At the ML-r²SCAN level, Co₅Si₉P (space group P-1) shows a shear modulus of 94 GPa.

According to ML-r²SCAN, Eu₂CoSn₄Si₂ (space group I4/mmm) has a shear modulus of 38 GPa.

According to ML-r2SCAN+rVV10, Y₄Sc₈Ni₃Te₃Se₆ (space group P3m1) has a shear modulus of 46 GPa.

According to ML-r2SCAN+rVV10, RbBaRaAs₃S₈ (space group P4mm) has a shear modulus of 12 GPa.

According to ML-r²SCAN, HfScNiAl (space group F-43m) has a shear modulus of 53 GPa.

At the ML-r²SCAN level, Ca2CeSnRu2O10 (space group P-1) shows a shear modulus of 60 GPa.

According to ML-r²SCAN, Li2RhH3 (space group Cmmm) has a shear modulus of 49 GPa.

According to ML-r²SCAN, Cu₂O(AsO₄) (space group Pc) has a shear modulus of 41 GPa.